Predictions of a model fitted to DFT for possibly hypothetical materials (not calculations).

Mg3Ga2O4 [P1] by ML-r2SCAN → predicted E_gap 0.0 eV
In0.0625Al0.1875Ga0.75P/Ge0.4375Si0.5625 heterojunction, strained to In0.1875Ga0.8125P (001) by ML-HSE06 with spin–orbit coupling (remark: this method failed a lab check) → valence band offset ΔEv (positive if lower in Si0.5625Ge0.4375) -0.6 eV
Ce(001) on ScPO4(100) (zircon structure) by ML-r2SCAN+rVV10 with HSE06 band edges → electron barrier height 1.4 eV
Ge0.375Si0.625/GaAs heterojunction, strained to In0.75Al0.25As (001) by ML-HSE06 with spin–orbit coupling (remark: this method failed a lab check) → conduction band offset ΔEc (positive if lower in Si0.625Ge0.375) 0.3 eV
Ir2 La1 Pd1 Zn2 [P4/mmm] by ML-r2SCAN → E_form -0.5 eV per atom
1L-WSe2 supported on Re(0001) by ML-r2SCAN+rVV10 → unrelaxed work of adhesion 1.2 J m-2
Ga(010) on Nb2C(01−11) (anti-CdI2 structure) by ML-r2SCAN+rVV10 (remark: this method failed a lab check) → work of separation 2.8 J m-2
Ca2 Mg1 Pt3 [R-3m] by ML-r2SCAN → predicted E_gap 0.0 eV
Au2 Ba1 Sn1 Te4 [P-421c], temperature: 300 by ML-r2SCAN → directionally averaged lattice thermal conductivity κl at 300 K for a monoisotopic composition (Peierls–Boltzmann equation, r2SCAN) 0.4 W/(m K)
VZrSn [P4/nmm] by ML-r2SCAN → plasma energy ħω_p 2.8 eV
Al1 Nb1 O1 [P63/mmc] by ML-r2SCAN → E_form -1.7 eV per atom
monolayer MoSi2N4 on ZrC(100) by ML-r2SCAN+rVV10 → unrelaxed work of adhesion 0.4 J m-2
glassy Ge26.9Nb5.5O67.6 by ML-r2SCAN (remark: a learned potential made the glass) → static relative permittivity 7.0
amorphous Ta73La20N7 oxide by ML-r2SCAN (remark: a learned potential made the glass) → static relative permittivity 19
F3 O1 Sb1 [P-1] by ML-r2SCAN and r2SCAN+rVV10 → optical dielectric constant 2.4
Nb1 O4 Rb1 Sr1 [P212121], Nb monovacancy by ML-r2SCAN with HSE06 band edges (remark: further charges may be stable) → ε(0/-) − Ev 2.7 eV
H2 Ni1 O10 Sb4 [Pca21] by ML-r2SCAN → hole effective mass 7 m₀
Be1 F5 Rb3 [I4/mcm] by ML-r2SCAN → hole effective mass 7 m₀
1L-TiS3 supported on Ir(100) by ML-r2SCAN+rVV10 → unrelaxed work of adhesion 3.1 J m-2
TaW2Mo8 [C2/m] by ML-r2SCAN, quasi-harmonic to first order → mean linear thermal expansion coefficient at 300 K from r2SCAN 5 10⁻⁶/K
Fm-3m Rb2Se(110) on P-4m2 InGaAs2(112) [zincblende (110)] by ML-r2SCAN+rVV10 with HSE06 band edges → valence band offset ΔEv (positive if lower in InGaAs2) -1.4 eV
amorphous La72Ni16Mg12 oxide by ML-r2SCAN with HSE06's shift (remark: a learned potential made the glass; this method failed a lab check) → predicted Tauc bandgap Eg 4.3 eV
PtSeTe (2L) by ML-r2SCAN+rVV10 (remark: this method failed a lab check) → work of separation 0.37 J m-2
Cu2 O8 P2 Si1 [P4bm] by ML-HSE06 → predicted E_gap 3.9 eV
Sb1 Sc1 Te3 [P2/m], Te antisite on the Sb site, in the growth limit that most favours this defect by ML-r2SCAN+rVV10 with HSE06 band edges (remark: further charges may be stable) → defect formation energy at mid-gap 0.7 eV
Fe1 Mn1 Rh14 [P4/mmm], (100)-oriented surface by ML-RPBE → RPBE adsorption energy of H -0.5 eV
Tl3BiRu4O14 [R-3m] by ML-r2SCAN → B0 172 GPa
GaAs0.3125P0.6875/In0.1875Al0.5Ga0.3125As0.4375P0.5625 on AlP0.5625Sb0.4375(001) by ML-HSE06 with spin–orbit coupling (remark: this method failed a lab check) → valence band offset ΔEv (positive if lower in In0.1875Al0.5Ga0.3125As0.4375P0.5625) 0.3 eV
In2 Ni1 Y1 [Cmcm], (130)-oriented surface by ML-r2SCAN → work function Φ 3.9 eV
Ni1 O4 W1 [C2/m], at T = 300 K by ML-r2SCAN+U → isotope-pure lattice thermal conductivity (LTC) 6 W/(m K)
1L-arsenene supported on Ta(110) by ML-r2SCAN+rVV10 → unrelaxed work of adhesion 3.2 J m-2
Fe3 N4 V1 [P-43m], (100)-oriented surface by ML-r2SCAN → E_surf 1.7 J m-2